Formula; Symmetry; System; Method; γ_surf [J m-2]
RbLu₂CuSe₄(023) surface; Cmcm; -; ML-r2SCAN+rVV10; 0.64
KIn₄(001) surface; I4/mmm; -; ML-r2SCAN; 0.50
Co₂NiGe₉(112) surface; P4̄m2; -; ML-r2SCAN; 0.91
IrCo₂P₁₂(101̄0) surface; P6₃cm; -; ML-r2SCAN; 1.11
Ba₆CeUTl₂S₁₂(111) surface; P1; -; ML-r2SCAN+rVV10; 0.50
Ca₃Fe₃MoAu₃O₁₄(101̄4) surface; R3̄m; -; ML-r2SCAN; 0.86
Th2CAs; P63/mmc; (10-10) surface; ML-PBEsol; 1.15
Cu₃Mn₂Ta₂Po₁₂(100) surface; Pn3̄; -; ML-r2SCAN+U; 0.27